Machine-learning estimates for real and hypothetical materials (not simulated directly):

Ba₃Ti on a-HfSiO₄ was studied in ML-r2SCAN (remark: a learned potential made the glass; this method failed a lab check), where its gate electrode EWF equals 3.61 eV.
The (Nd_Ta + Ta_Nd) defect complex in NdTaO₄ in P-1 (charge: 0) was studied in ML-r2SCAN, where its swap energy ΔE_swap for two nearby atoms equals 3.18 eV.
Cu(001) on Si-terminated La₂SiO₅(010) was studied in ML-r2SCAN+rVV10 with HSE06 band edges, where its n-type SBH equals 2.15 eV.
Within ML-r2SCAN, amorphous SiO2/HfO2 with an oxide layer of 50% Mg and 50% P (remark: a learned potential made the glass; this method failed a lab check; the HfO2 is largely crystalline) is found to have a shift in threshold voltage of -0.319 V.
a HfIr₃(110)/InP(110) stack was studied in ML-r2SCAN+rVV10 with HSE06 band edges (remark: this method failed a lab check), where its n-type SBH equals 0.42 eV.
Within ML-r2SCAN with HSE06's shift, amorphous Hf₃₅Ge₁₇Se₄₈ (remark: a learned potential made the glass; this method failed a lab check) is found to have an estimated E_g (Tauc) of 2.08 eV.
Mg₃Zn₃Ga₁₀Co₄Ag₂ in P4/mmm was studied in ML-r2SCAN, where its bulk modulus B equals 97 GPa.
Within ML-r2SCAN, GaSi8MoW3 in P4/mmm is found to have a shear modulus of 178 GPa.
Hf₄BiAsP₂(11-21) in P-6m2 was studied in ML-r2SCAN, where its workfunction equals 3.89 eV.
amorphous (Al₂O₃)₀.₅₈(La₂O₃)₀.₄₂ was studied in ML-r2SCAN (remark: a learned potential made the glass), where its zero-frequency dielectric constant equals 15.7.
Mg3Fe6Se4S8 in P-1 was studied in ML-r2SCAN and r2SCAN+rVV10, where its high-frequency relative permittivity equals 9.9.
Sc₄MgB₄OAs₂ in R3m was studied in ML-r2SCAN, where its estimated energy band gap equals 0.00 eV.
Arsenic diffusion via vacancies in BiAsO₃ in P-1 (ion charge: 2, path: the easiest) was studied in ML-HSE06 on a learned potential's paths, where its migration barrier equals 1.24 eV.
Within ML-r2SCAN, La₂Yb₃Si₃Pd₇ in Amm2 is found to have a shear modulus of 35.6 GPa.
Within ML-r2SCAN+U and HSE06, Ac₃LaGd₈Al₄O₂₄ in P2₁/c is found to have a static dielectric constant ε_0 of 24.8.
Within ML-r2SCAN with HSE06 band edges, hydrogen at an interstitial site (Hᵢ) in BiRuSe in P2₁/c (at the chemical potential limit most favorable to the defect) (remark: further charges may be stable) is found to have a defect formation energy at mid-gap of 1.19 eV.
amorphous (SiO₂)₀.₅₅₆(Al₂O₃)₀.₁₈₅(HfO₂)₀.₂₁(B₂O₃)₀.₀₄₉ was studied in ML-r2SCAN with HSE06's shift (remark: a learned potential made the glass; this method failed a lab check), where its estimated E_g (Tauc) equals 6.23 eV.
Within ML-r2SCAN+U, La₂Cu₂NiO₆ in I4/mmm is found to have an estimated energy band gap of 0.73 eV.
Cu₂ZnF₅ in Cc was studied in ML-HSE06, where its estimated energy band gap equals 0.39 eV.
Within ML-r2SCAN, an amorphous SiO₂–HfO₂ dielectric stack incorporating a layer of Li–Eu–O with cation fractions of 75% Li and 25% Eu (remark: a learned potential made the glass; this method failed a lab check; the HfO2 is largely crystalline) is found to have a shift in threshold voltage of -0.770 V.
Within ML-HSE06 with spin–orbit coupling, the interface of Cd₀.₉₃₇₅Mg₀.₀₆₂₅S₀.₅Se₀.₅ with Hg₀.₂₅Mg₀.₇₅S₀.₆₂₅Te₀.₃₇₅ grown on MgSe₀.₈₁₂₅Te₀.₁₈₇₅(001) (remark: this method failed a lab check) is found to have a hole barrier from Cd₀.₉₃₇₅Mg₀.₀₆₂₅S₀.₅Se₀.₅ into Hg₀.₂₅Mg₀.₇₅S₀.₆₂₅Te₀.₃₇₅ of -0.38 eV.
Ir(001) on VB(111) was studied in ML-r2SCAN+rVV10 (remark: this method failed a lab check), where its ideal work of separation equals 5.75 J/m².
Rb₂FrScF₆(112) in I4/m (from the bulk band edges) was studied in ML-HSE06, where its ionization energy equals 9.06 eV.
Within ML-r2SCAN, ZrVIr₂(113) in Cmcm is found to have a workfunction of 4.25 eV.